formula, functional, electron barrier [eV]
Rh(111)/Zr-terminated CaZrO3(010) (orthorhombic perovskite structure) stack, ML-r2SCAN+rVV10 with HSE06 band edges, 2.71
Zn(0001)/SiO2(101) (α-cristobalite structure) stack, ML-r2SCAN+rVV10 with HSE06 band edges, 3.63
TiN(001) on BeAl2O4(101) (olivine structure), ML-r2SCAN+rVV10 with HSE06 band edges, 3.65
NiAl(110)/GeO2(100) (rutile structure) stack, ML-r2SCAN+rVV10 with HSE06 band edges, 0.01
AgMg(110) on Y2SiO5(001) (X2 oxyorthosilicate structure), ML-r2SCAN+rVV10 with HSE06 band edges, 2.36
Fe(110)/Sr-terminated SrZrO3(101) (orthorhombic perovskite structure) stack, ML-r2SCAN+rVV10 with HSE06 band edges, 1.34
NiAl(110) on AlN(11−20) (wurtzite structure), ML-r2SCAN+rVV10 with HSE06 band edges, 2.95
Nb(110)/ZrSiO4(101) (zircon structure) stack, ML-r2SCAN+rVV10 with HSE06 band edges, 2.02
Fe(110) on In2O3(11−20) (corundum structure), ML-r2SCAN+rVV10 with HSE06 band edges, -0.68
Pt(111)/CaF2(110) (fluorite structure) stack, ML-r2SCAN+rVV10 with HSE06 band edges, 5.62
Li(110)/CaF2(110) (fluorite structure) stack, ML-r2SCAN+rVV10 with HSE06 band edges, 1.92
RuAl(110) on KCl(001) (rock salt structure), ML-r2SCAN+rVV10 with HSE06 band edges, 2.58
Cd(0001)/KBr(110) (rock salt structure) stack, ML-r2SCAN+rVV10 with HSE06 band edges, 2.27
Zr(0001)/La2SiO5(−101) (X1 oxyorthosilicate structure) stack, ML-r2SCAN+rVV10 with HSE06 band edges, 1.72
CuZn(110)/CdF2(110) (fluorite structure) stack, ML-r2SCAN+rVV10 with HSE06 band edges, 0.55
Au(111)/MgTiO3(10−14) (ilmenite structure) stack, ML-r2SCAN+rVV10 with HSE06 band edges, 1.78